Machine-learning estimates for known or invented materials

Calculations on a-(Nb2O5)0.562(TiO2)0.438 with ML-r²SCAN with HSE06's shift (remark: a learned potential made the glass; this method failed a lab check) yield an estimated Tauc gap of 4.11 eV.

Calculations on amorphous Hf91Lu9 oxynitride with 28% N with ML-r²SCAN with HSE06's shift (remark: a learned potential made the glass; this method failed a lab check) yield an estimated Tauc gap of 3.70 eV.

Calculations on a-Hf0.9Al0.06Si0.04O0.788N0.788 with ML-r²SCAN with HSE06's shift (remark: a learned potential made the glass; this method failed a lab check) yield an estimated Tauc gap of 3.30 eV.

With ML-r²SCAN with HSE06's shift, we obtain for a-Ge9As40Se51 (at.%) (remark: a learned potential made the glass; this method failed a lab check) an estimated Tauc gap of 1.49 eV.